Surrogate-model predictions

Calculations on a Va_Hf-Feᵢ pair in monoclinic hafnium oxide (P2₁/c) with ML-estimated HSE06 yield a binding energy (neutral defects, > 0 is attractive) of 6.93 eV. With ML-HSE06, we obtain for B on C's site next to Se on C's site in C (Fd-3m) (remark: shallow levels aren't counted) a (+/0) donor level above the valence band of 3.81 eV. With estimated HSE06, we obtain for a Ga_Hf-O_Hf pair in ordered Hf₀.₅Zr₀.₅O₂ (Pc) (ordered alloy phase) (remark: shallow levels aren't counted) a (2-/3-) triple acceptor level above the valence band of 3.32 eV. With estimated HSE06, we obtain for a C_Be-N_O pair in α-beryllium oxide a binding energy ((C_Be–N_O) (q = +1) from C_Be (q = +2) + N_O (q = -1), > 0 is attractive) of 4.14 eV. Calculations on a Nb_Sn-Ti_Sn pair in tetragonal rutile tin dioxide with ML-estimated HSE06 (remark: shallow levels aren't counted) yield a (2+/+) double donor level above the valence band of 0.09 eV. Calculations on an Ag_Ga-Naᵢ pair in zinc-blende gallium arsenide with ML-predicted HSE06 yield a binding energy (neutral defects, > 0 is attractive) of 1.65 eV. Calculations on an Y_Si-Va_O pair in low quartz (silica) with surrogate HSE06 yield a binding energy ((Y_Si–Va_O) (q = +2) from Y_Si (q = 0) + Va_O (q = +2), > 0 is attractive) of 3.01 eV. Calculations on a Ca_Ga-Si_O pair in β-gallium oxide with ML-HSE06 (remark: shallow levels aren't counted) yield a (3+/+) transition level above the valence band of 2.51 eV.